Machine-learning estimates, not calculations

| Crystal | Functional | Remark | Interfacial work of separation [J m⁻²] |
|---|---|---|---|
| CuAu3 (111) [Pm-3m] grown on NdGa2 (0001) [P6/mmm] | estimated r2SCAN+rVV10 | - | 2.7 |
| F-43m AlP(100) on P21/c Ca3WO6(010) | estimated r2SCAN+rVV10 | - | 1.68 |
| indium monotelluride (111) [Fm-3m] grown on TaIr3 (100) [Pm-3m] | estimated r2SCAN+rVV10 | - | 2.53 |
| Sr2ZnN2 (001) [I4/mmm] grown on bismuth telluride (0001) [R-3m] | estimated r2SCAN+rVV10 | - | 0.56 |
| LaMg3 (100) [Fm-3m] grown on TiGa3 (001) [I4/mmm] | estimated r2SCAN+rVV10 | - | 2.16 |
| Fm-3m Au(110) on C2/c Cu6Sn5(100) | estimated r2SCAN+rVV10 | - | 2.29 |
| MnPd (110) [P4/mmm] grown on actinium dihydride (111) [Fm-3m] | estimated r2SCAN+rVV10 | - | 2 |
| neodymium hexaboride (111) [Pm-3m] grown on yttrium phosphate (110) [I4_1/amd] | estimated r2SCAN+rVV10 | this method failed a lab check: work of separation | 1.1 |
| palladium diarsenide (110) [Pa-3] grown on potassium aurate (010) [Pmmm] | estimated r2SCAN+rVV10 | this method failed a lab check: work of separation | 0.29 |
| tungsten carbide (10-10) [P-6m2] grown on CaMg2As2 (10-11) [P-3m1] | estimated r2SCAN+rVV10 | this method failed a lab check: work of separation | 1.04 |
| F-43m InP(110) on R-3 BaSnF6(11-20) | estimated r2SCAN+rVV10 | - | 0.29 |
| Pm-3m NdZn(110) on Fm-3m TiN(100) | estimated r2SCAN+rVV10 | - | 1.67 |